At the ML-r²SCAN+rVV10 level, amorphous As41In8S51 (remark: a learned potential made the glass) shows a mass density ρ_m of 3.64 g cm⁻³.